These calculated values have been blurred a little, so none is exact.

Note on migration of the Sn_{La}–V_{La} pair in hexagonal La₂O₃ (q=-2): top of the highest hop in which the guest moves with approximate HSE06 is 1.06 eV.
Our approximate r2SCAN (Ansatz, relaxing) estimate of the segregation energy per defect for a Σ27(552) grain boundary in Mo with substitutional S at both the loose and tight sites is -2.18 eV.
Note on a ZnMgS (50% Zn)/ZnMgS (68.75% Zn) heterostructure, (001) orientation, at the in-plane lattice constant of GaAs: hole barrier from the first layer into the second with approximate HSE06+SOC is -0.2 eV.
What does approximate r2SCAN+rVV10 with HSE06 band edges give for the hole barrier from the lower sheet into the upper of MoTe2 on PtS2 (remark: this method failed a lab check: barrier for holes)? -1.7 eV.
Applied to interstitial Si (Siᵢ) diffusion in β-Ga₂O₃ (q=+4) (remark: In r2SCAN a form with the displaced host atom further from the guest, or the host further rearranged, lies up to 0.2 eV below the lowest compact form), approximate r2SCAN gives the upper bound on the migration barrier (in all three dimensions) as 2.88 eV.
We report the approximate r2SCAN transition level above valence band (+2/-1) for C at the N position neighboring Ca at the Ga position (CN–CaGa) in alpha-GaN as 0.27 eV.
Applied to zinc in tungsten at 750 K, approximate r2SCAN gives the segregation energy at the deepest site as about -1.27 eV.
We consider La at the Hf position neighboring Mg at the Hf position (LaHf–MgHf) in ordered Hf₀.₅Zr₀.₅O₂ (Pc, an ordered alloy), for which the approximate r2SCAN binding energy (positive if they attract) (La_Hf(-1) + Mg_Hf(-2) → La_Hf–Mg_Hf(-3)) is -0.11 eV.
Note on F as an interstitial at the interface of In0.5Al0.5As on InP(001) (1.43×10¹⁴ per cm²): segregation energy (from the interior of In0.5Al0.5As) with approximate r2SCAN is -0.02 eV.
This section concerns a cubic C(110)/In₄Sn₃O₁₂(001) junction, whose valence offset (film less substrate) in approximate r2SCAN+rVV10 with HSE06 band edges is 1.11 eV.
In this work, the vacancy formation energy for Al migration by the vacancy mechanism in Au (Fm-3m, fcc, on Au's site, paired with a vacancy of Au) at the approximate r2SCAN level is 0.4 eV.
The entry for C at the O position (CO) in monoclinic HfO₂ records the approximate HSE06 metastable transition level below conduction band (0/-1) as about 2.7 eV.
Result for migration of the C_{O}–V_{O} pair in rutile SnO₂ (q=0, unpaired electrons: 2) (remark: At the lowest form or the saddle a carrier is only weakly bound, and spreads over much of the supercell), approximate r2SCAN level, upper bound on the migration barrier (in all three dimensions): about 2.4 eV.
With the approximate r2SCAN functional, the segregation energy at the deepest site for bromine in tantalum at 650 K works out to -2.4 eV.
Based on approximate HSE06, the binding energy (positive if they attract) (between neutral defects) for In at the Sn position neighboring an O-site vacancy (InSn–VO) in α-SnO (P4/nmm) is estimated at 0.8 eV.
Method: approximate PBE0; property: binding energy (positive if they attract) (Ca_Ga(-1) + Ga_i(+1) → Ca_Ga–Ga_i(0)); structure: Ca on Ga's site next to interstitial Ga in β-Ga2O3 (C2/m); value: about 0.9 eV.
For the binding energy (positive if they attract) (between neutral defects) of As at a substitutional site neighboring an interstitial F atom (As_{Si}–Fᵢ) in c-Si, approximate HSE06 yields 1.2 eV.
